Surrogate-model predictions (not calculations):

Task: estimate the ML-r²SCAN result for orthorhombic MgNiGa₂ (Cmcm).
Answer: bulk modulus −V(∂P/∂V) 94 GPa

Task: estimate the ML-r²SCAN result for orthorhombic MnNi₅ (Cmmm).
Answer: absorptive part of the interband relative permittivity at 5 eV 5.48

Q: What does ML-r²SCAN give for monoclinic RbSF₅ (Cc)?
A: The below-gap reflectance is 0.0327.

Task: estimate the ML-r²SCAN result for monoclinic Th₂Ti₃Al₃B₄ (Cm).
Answer: Re(ε) at 633 nm 3.5